ML-DFT (r2SCAN) gives LaYbCrFe3 (Pmma) a shear modulus of 29 GPa. ML-DFT (r2SCAN) gives ErNi₄Mn (P6/mmm) a shear modulus of 73 GPa.